At the ML-r²SCAN+rVV10 level, amorphous 71TiO2·18.1Ta2O5·11Bi2O3 (remark: a learned potential made the glass) shows a Young's modulus of 97 GPa.
According to ML-r²SCAN+rVV10, amorphous 85TeO2·15WO3 (remark: a learned potential made the glass) has a Young's modulus of 47.3 GPa.
According to ML-r²SCAN+rVV10, amorphous Si56Al35Y9 oxide (remark: a learned potential made the glass) has a Young's modulus of 85 GPa.
According to ML-r²SCAN+rVV10, amorphous Hf54La46 oxynitride with 41% N (remark: a learned potential made the glass) has a Young's modulus of 105 GPa.
According to ML-r²SCAN+rVV10, amorphous LaO1.265N0.156 (remark: a learned potential made the glass) has a Young's modulus of 72 GPa.
At the ML-r²SCAN+rVV10 level, amorphous In81H19 (ρ = 2.201 g/cm³) (remark: a learned potential made the glass) shows a Young's modulus of 52.4 GPa.
According to ML-DFT-r2SCAN, amorphous W78Si14B8 (remark: a learned potential made the glass; the modulus is about 15% above a fully relaxed glass's) has a Young's modulus of 239 GPa.
At the ML-r²SCAN+rVV10 level, amorphous Hf74Si26 oxynitride with 32% N (remark: a learned potential made the glass) shows a Young's modulus of 148 GPa.
According to ML-r²SCAN+rVV10, amorphous 66.7Al2O3·20GeO2·13.3ZrO2 (remark: a learned potential made the glass) has a Young's modulus of 151 GPa.
According to ML-r²SCAN+rVV10, amorphous P0.65Sr0.35O0.697N0.852 (remark: a learned potential made the glass) has a Young's modulus of 80 GPa.
According to ML-r²SCAN+rVV10, amorphous 73.9Al2O3·26.1TiO2 (remark: a learned potential made the glass) has a Young's modulus of 158 GPa.
According to ML-r²SCAN+rVV10, amorphous As6Sb41Te53 (remark: a learned potential made the glass) has a Young's modulus of 21.1 GPa.
According to ML-DFT-r2SCAN, amorphous Co63Ta22P15 (remark: a learned potential made the glass; the modulus is about 15% above a fully relaxed glass's) has a Young's modulus of 183 GPa.
According to ML-r²SCAN+rVV10, amorphous B65N35 (ρ = 2.198 g/cm³) (remark: a learned potential made the glass) has a Young's modulus of 225 GPa.
At the ML-DFT-r2SCAN level, amorphous Fe67Ta18Nb15 (remark: a learned potential made the glass; the modulus is about 15% above a fully relaxed glass's) shows a Young's modulus of 142 GPa.
According to ML-r²SCAN+rVV10, amorphous 32.4Al2O3·59.2SiO2·8.5La2O3 (remark: a learned potential made the glass) has a Young's modulus of 91 GPa.
At the ML-r²SCAN+rVV10 level, amorphous 55La2O3·45SrO (remark: a learned potential made the glass) shows a Young's modulus of 65 GPa.
According to ML-r²SCAN+rVV10, amorphous 36.5Al2O3·33.6SrO·20.4HfO2·9.5Nb2O5 (remark: a learned potential made the glass) has a Young's modulus of 98 GPa.
According to ML-r²SCAN+rVV10, amorphous In58Ti23Te19 oxide (remark: a learned potential made the glass) has a Young's modulus of 92 GPa.
At the ML-r²SCAN+rVV10 level, amorphous Si0.68B0.2Zr0.12O0.815N0.723 (remark: a learned potential made the glass) shows a Young's modulus of 127 GPa.
At the ML-r²SCAN+rVV10 level, amorphous 62.1MgO·20.7La2O3·17.2Ta2O5 (remark: a learned potential made the glass) shows a Young's modulus of 101 GPa.
At the ML-r²SCAN+rVV10 level, amorphous Sb43Si15Te42 (remark: a learned potential made the glass) shows a Young's modulus of 23.4 GPa.
According to ML-r²SCAN+rVV10, amorphous As62Zn10Se28 (remark: a learned potential made the glass) has a Young's modulus of 26.8 GPa.
At the ML-r²SCAN+rVV10 level, amorphous 54.9SiO2·35.2BaO·6Al2O3·3.8P2O5 (remark: a learned potential made the glass) shows a Young's modulus of 54 GPa.